Machine-learning estimates, not calculations

ML-HSE06 gives the (H_i–Mo_Hf) defect complex in o-HfO2 in Pca21, No. 29 a binding energy Eb (Mo_Hf[0] + H_i[+1] → (Mo_Hf-H_i)[+1], energy cost of separating the pair) of 0.1 eV.